Predictions of a model fitted to DFT for materials that may not exist (not first-principles results):

According to ML-r2SCAN+rVV10 with HSE06 band edges, I4/mmm Sr3Ti2O7(001) on R-3m Cs2O(10-14), fit 3 has a valence band lineup (Sr3Ti2O7 measured from Cs2O) of -0.8 eV.
At the ML-r2SCAN+rVV10 with HSE06 band edges level, P63/mcm Sc5Si3(0001) on P-3m1 MgCl2(0001) (remark: this method failed a lab check) shows a Schottky barrier to the conduction band of 0.5 eV.
According to ML-r²SCAN, a dilute Hf dopant in titanium (Ti) [P63/mmc, hexagonal] has a heat of solution with respect to the pure elemental solute of 0.2 eV.
At the ML-r²SCAN level, Hf3ZrBe3As5P2 [P3m1, trigonal] shows an incompressibility of 109 GPa.
According to ML-r²SCAN, BaSb5Au3 [Cmcm, orthorhombic] has a bare plasma frequency ω_pl of 3.3 eV.
At the ML-r²SCAN level, La3Cu2Sn3 [C2/m, monoclinic] shows a bare plasma frequency ω_pl of 2.3 eV.
According to ML-r²SCAN, CoHfGe metallic glass (atomic ratio Co:Hf:Ge = 75:8:17) (remark: a learned potential made the glass; the modulus is about 15% above a fully relaxed glass's) has a Young's modulus of elasticity of 143 GPa.
At the ML-HSE level, Sr3NiMn2O8 [P4mm] shows a high-frequency dielectric constant of 5.5.
According to ML-r2SCAN+rVV10, P42/mnm ZnF2(101) on top of Pnma Sb2Se3(100) (remark: this method failed a lab check) has an interfacial work of separation of 0.3 J m⁻².
At the ML model of a learned potential level, amorphous Si7Sb11Te82 (at.%) shows a specific mass of 5.6 g/cc.
According to ML-r²SCAN, the (301) face of Ca6AgIn2 [P42/mnm, tetragonal] has a work function Φ of 3.0 eV.
According to ML-HSE, Rb3MoCl6 [P21/c] has a predicted E_gap of 3.8 eV.
At the ML-HSE level, Ba3Zr2VO9 [C2/m, monoclinic] shows a high-frequency dielectric constant of 4.7.
According to ML-r2SCAN+rVV10, Mg2PtSbN [P4/mmm, tetragonal] has an elastic shear modulus of 42 GPa.
According to ML-r²SCAN, Ra4TiO6 [Amm2] has a predicted E_gap of 2.9 eV.
According to ML-r2SCAN+rVV10 with HSE06 band edges, Pna21 MgGeN2(100) on R-3m NaLuS2(0001), fit 2 has a valence band lineup (MgGeN2 measured from NaLuS2) of -1.5 eV.
According to ML-HSE, a-Ta–Si–Al–O–N (13.3 at.% Ta, 12.2 at.% Si, 11.5 at.% Al, 39.1 at.% O and 23.9 at.% N) (remark: a learned potential made the glass) has a predicted band gap (tail states included) of 3.5 eV.
At the ML-r2SCAN+rVV10 level, Fm-3m Cu(111) on top of F-43m GaAs(110) (remark: this method failed a lab check) shows an interfacial work of separation of 1.7 J m⁻².
At the ML-r²SCAN level, La-doped Pd at 900 K shows a free energy of grain boundary segregation of -0.9 eV.
At the ML-r²SCAN level, YAs deposited on ZnO(000-1) shows an areal energy density of the interface of -1.8 J m⁻².
According to ML-r²SCAN, a-Si–P–B–O (22.1 at.% Si, 6.3 at.% P, 4.6 at.% B and 66.9 at.% O) (remark: a learned potential made the glass) has a static dielectric constant ε_0 of 3.9.
At the ML-r²SCAN level, Hf5Ge3 deposited on Ga2AsP(110) shows an areal energy density of the interface of 0.4 J m⁻².
According to ML-HSE06 on a learned potential's paths, O vacancy diffusion in GaHf2TaO8 [I-42m, tetragonal] (ion charge: -2, path: the easiest) has an E_mig of 0.7 eV.
According to ML-r2SCAN+U, KRbAl2V2F12 [P-1, triclinic] has a hole effective mass m_h* of 32 mₑ.